Machine-learning estimates, not calculations

1. HfSiO4 [I41/amd], F on O's site next to Sc on Hf's site: ML-estimated HSE06 (remark: shallow levels aren't counted) transition level (0/2-) above Ev 5.96 eV
2. 4H-SiC, palladium–fluorine complex (Pd_Si–F_i): ML-estimated HSE06 (remark: shallow levels aren't counted) triple acceptor level (2-/3-) above Ev 2.86 eV